| crystal | symmetry | theory | remark | κ$_{ph}$,min [W/m-K] |
|---|---|---|---|---|
| Ti21Si7Ni12Pt3 | Fm-3m | ML-r2SCAN meta-GGA | probably metallic, and in good metals electrons carry most of the heat | 1.3 |
| CuV$_{2}$O$_{5}$ | C2/c | ML-r2SCAN+U | - | 1.5 |
| Yb$_{2}$Zn(SeO$_{4}$)$_{2}$(TeO$_{3}$)$_{2}$ | P$\bar{1}$ | ML-r2SCAN meta-GGA | - | 0.79 |
| Sc$_{3}$PtZn$_{2}$ | P$\bar{3}$m1 | ML-r2SCAN meta-GGA | probably metallic, and in good metals electrons carry most of the heat | 0.80 |
| terbium formate | R3m | ML-r2SCAN meta-GGA | - | 1.5 |
| Sc$_{3}$AsTe$_{2}$ | Immm | ML-r2SCAN+rVV10 | probably metallic, and in good metals electrons carry most of the heat | 0.71 |
| BeAl4Te7 | C2 | ML-r2SCAN+rVV10 | - | 0.46 |
| K3Bi7O9S3 | P63 | ML-r2SCAN meta-GGA | - | 0.40 |
| YPdAl$_{2}$ | Cmcm | ML-r2SCAN meta-GGA | probably metallic, and in good metals electrons carry most of the heat | 0.9 |
| NbSe | P63/mmc | ML-r2SCAN meta-GGA | probably metallic, and in good metals electrons carry most of the heat | 1.0 |
| V$_{5}$BaSn$_{3}$ | P6$_{3}$/mcm | ML-r2SCAN meta-GGA | probably metallic, and in good metals electrons carry most of the heat | 0.71 |
| Sn$_{5}$NiPd$_{4}$ | P$\bar{3}$1m | ML-r2SCAN meta-GGA | probably metallic, and in good metals electrons carry most of the heat | 0.63 |
| Cu$_{2}$HgSiS$_{3}$Se | Cm | ML-r2SCAN+rVV10 | - | 0.68 |
| TiPo | P6$_{3}$/mmc | ML-r2SCAN meta-GGA | probably metallic, and in good metals electrons carry most of the heat | 0.47 |
| K$_{15}$Sr$_{5}$Nb$_{16}$SnGe$_{3}$ | P4/mmm | ML-r2SCAN meta-GGA | probably metallic, and in good metals electrons carry most of the heat | 0.33 |
| Y4Cu2AuCo | R-3m | ML-r2SCAN meta-GGA | probably metallic, and in good metals electrons carry most of the heat | 0.63 |
| BaPtTcBr | P4/nmm | ML-r2SCAN meta-GGA | probably metallic, and in good metals electrons carry most of the heat | 0.39 |
| Ca$_{3}$Zn$_{3}$PbO$_{17}$ | C2/c | ML-r2SCAN meta-GGA | - | 1.1 |
| ZnGa$_{2}$ | I4/mmm | ML-r2SCAN meta-GGA | probably metallic, and in good metals electrons carry most of the heat | 0.51 |
| MoIr2Pt | Ama2 | ML-r2SCAN meta-GGA | probably metallic, and in good metals electrons carry most of the heat | 1.0 |
| Ti5NiIr4 | P4/mmm | ML-r2SCAN meta-GGA | probably metallic, and in good metals electrons carry most of the heat | 1.0 |
| Ba$_{6}$AsP$_{2}$ | C2/m | ML-r2SCAN+rVV10 | probably metallic, and in good metals electrons carry most of the heat | 0.22 |
| Ba6Mg5Ag | Cmmm | ML-r2SCAN meta-GGA | probably metallic, and in good metals electrons carry most of the heat | 0.30 |
| Ir2CuAs | Pmc21 | ML-r2SCAN meta-GGA | probably metallic, and in good metals electrons carry most of the heat | 0.78 |